# A fitted model's guesses for real and hypothetical materials (not simulated directly)

ML-r2SCAN+rVV10 run on PSSe3Y (space group C2/m) finished: width of the largest phonon bandgap = 96 1/cm
ML-r2SCAN+U run on BaF6MgNi (space group C2/c) finished: width of the largest phonon bandgap = 15 1/cm
ML-r2SCAN+U run on F8Sn3Zn (space group C222) finished: width of the largest phonon bandgap = 20 1/cm
ML-r2SCAN+U run on AgO2V (space group Fd-3m) finished: width of the largest phonon bandgap = 22 1/cm
ML-r2SCAN+rVV10 run on Au8O3S3Se6 (space group I4_1/amd) finished: width of the largest phonon bandgap = 213 1/cm
ML-r2SCAN+U run on Fr2NaCeF6 (space group Fm-3m) finished: width of the largest phonon bandgap = 46 1/cm
ML-r2SCAN+rVV10 run on BBaCuSe3 (space group Pca2_1) finished: width of the largest phonon bandgap = 305 1/cm
ML-r²SCAN run on SW3 (space group Cmcm) finished: width of the largest phonon bandgap = 35 1/cm
ML-r2SCAN+rVV10 run on I3LuO3Sc2 (space group R3m) finished: width of the largest phonon bandgap = 27 1/cm
ML-r²SCAN run on AlO6TlW (space group P-31c) finished: width of the largest phonon bandgap = 30 1/cm
ML-r²SCAN run on Au2SbP2 (space group C2/m) finished: width of the largest phonon bandgap = 61 1/cm
ML-r2SCAN+U run on La2Mg3Zn2GeO10 (space group Cmcm) finished: width of the largest phonon bandgap = 20 1/cm
ML-r²SCAN run on orthorhombic inverse perovskite Ca3OSi (space group Pnma) finished: width of the largest phonon bandgap = 1 1/cm
ML-r²SCAN run on CaCoGe (space group P4/nmm) finished: width of the largest phonon bandgap = 4 1/cm
ML-r2SCAN+U run on Mn3O8Sb2 (space group P2_1/c) finished: width of the largest phonon bandgap = 44 1/cm
ML-r²SCAN run on Al2Ca3FeLa (space group P2) finished: width of the largest phonon bandgap = 22 1/cm